Compound	Theory	Remark	Work of separation [J/m²]
two-layer ScO(OH)	ML-r²SCAN+rVV10	this method failed a lab check	0.713
two-layer VRhTe4	ML-r²SCAN+rVV10	this method failed a lab check	0.417
two-layer MgB2Se6	ML-r²SCAN+rVV10	this method failed a lab check	0.264
two-layer VC4S4F(H2S)2	ML-r²SCAN+rVV10	this method failed a lab check	0.245
bilayer KC3H3O3	ML-r²SCAN+rVV10	this method failed a lab check	0.223
two-layer CuMnS4	ML-r²SCAN+rVV10	this method failed a lab check	0.430
two-layer CuC2NH2I	ML-r²SCAN+rVV10	this method failed a lab check	0.254
bilayer CuI2	ML-r²SCAN+rVV10	this method failed a lab check	0.241
two-layer TaFeSe3	ML-r²SCAN+rVV10	this method failed a lab check	0.315
bilayer TaPdTe2	ML-r²SCAN+rVV10	this method failed a lab check	0.387
two-layer FePS3	ML-r²SCAN+rVV10	this method failed a lab check	0.269
bilayer NaTaCl6	ML-r²SCAN+rVV10	this method failed a lab check	0.217